Calculated results with some random noise added

Q: What does approximate HSE06 give for an empty O lattice site adjacent to the Ca_Hf substitutional defect in monoclinic HfO2?
A: The binding energy (positive if they attract) (Ca_Hf(-2) + v_O(0) → Ca_Hf–v_O(-2)) is 0.35 eV.

Q: What does approximate HSE06 give for the As_Si-V_O complex in α-quartz SiO2 (remark: the host may rearrange around As_Si–v_O(+1))?
A: The binding energy (positive if they attract) (As_Si(+1) + v_O(0) → As_Si–v_O(+1)) is 2.99 eV.

Task: estimate the approximate HSE06 result for Si on Ga's site next to Zr on Ga's site in β-Ga2O3 [C2/m].
Answer: E_B (neutral) -0.12 eV

Q: What does approximate HSE06 give for a single Cl atom replacing S immediately neighbouring one C atom in place of a host S atom in 2H-MoS2?
A: The energy gain upon C_S(-1) + Cl_S(0) → C_S–Cl_S(-1) is 0.91 eV.

Q: What does approximate HSE06 give for the P_Si-O_i complex in β-Si3N4?
A: The binding energy for P_Si(+1) + O_i(0) → P_Si–O_i(+1) is -0.35 eV.

Q: What does approximate HSE06 give for a complex of the Si_Zr substitutional defect and one Y atom in place of a host Zr atom at nearest-neighbour separation in monoclinic ZrO2?
A: The stabilization energy of the pair in Si_Zr(+1) + Y_Zr(-1) → Si_Zr–Y_Zr(0) is 0.63 eV.

Task: estimate the approximate HSE06 result for a C atom occupying a Si site next to Sc substituting for Si in 4H-SiC [P63mc].
Answer: energy lowering upon pairing, C_Si(0) + Sc_Si(0) + h⁺ → C_Si–Sc_Si(+1) 0.38 eV

Task: estimate the approximate HSE06 result for Ga on Al's site next to interstitial O in alpha-Al2O3.
Answer: E_B (neutral) 0.12 eV

Q: What does approximate HSE06 give for a B vacancy next to a missing N atom in BN [F-43m] (remark: v_N can rearrange into a lower defect)?
A: The binding energy of the complex formed via v_B(-1) + v_N(+1) → v_B–v_N(0) is 2.61 eV.

Q: What does approximate HSE06 give for germanium on the aluminum site paired with an O_N substitution in wurtzite AlN?
A: The binding energy (positive if they attract) (Ge_Al(-1) + O_N(-1) → Ge_Al–O_N(-2)) is 1.56 eV.

Q: What does approximate HSE06 give for Sc on Hf's site next to Y on Zr's site in Hf0.5Zr0.5O2 in hafnia's polar orthorhombic form, with Hf and Zr in alternate (001) planes (remark: the host may rearrange around Sc_Hf–Y_Zr(+2); the host may rearrange around Sc_Hf(+1); the host may rearrange around Y_Zr(+1))?
A: The defect-pair binding energy for Sc_Hf(+1) + Y_Zr(+1) → Sc_Hf–Y_Zr(+2) is 1.25 eV.

Q: What does approximate HSE06 give for a vacancy of La next to interstitial H in rhombohedral LaAlO3 (remark: the host may rearrange around v_La–H_i(+2); a lower state of v_La–H_i(+2) may be missing)?
A: The binding energy of the pair in charge state +2 is 1.42 eV.

Q: What does approximate HSE06 give for the F_N substitutional defect and a single F interstitial on neighbouring sites in wurtzite GaN [P63mc] (remark: F_i can rearrange into a lower defect)?
A: The binding energy with pair and constituents neutral is 4.58 eV.

Q: What does approximate HSE06 give for a nearest-neighbor pair of a Sn atom occupying a Ga site and N on the As site in ZB GaAs?
A: The binding energy with the Fermi level at mid-gap is 0.03 eV.

Q: What does approximate HSE06 give for the F_O-F_O complex in sinoite (Si2N2O)?
A: The binding energy (positive if they attract) (Fermi level at the conduction band's bottom) is -0.3 eV.

Task: estimate the approximate HSE06 result for Sb on Sn's site next to Sb on Sn's site in rutile SnO2.
Answer: binding energy for E_F pinned at the conduction band's bottom -0.53 eV

Q: What does approximate HSE06 give for the Ge_La-Zr_La complex in hexagonal La2O3?
A: The energy gain upon Ge_La(-3) + Zr_La(+1) → Ge_La–Zr_La(-2) is 0.98 eV.

Q: What does approximate HSE06 give for the first-neighbour pair formed by one Ga atom in place of a host Si atom and B occupying one Si site in diamond cubic Si?
A: The reaction energy gain for B_Si(-1) + Ga_Si(-1) + h⁺ → B_Si–Ga_Si(-1) is -0.17 eV.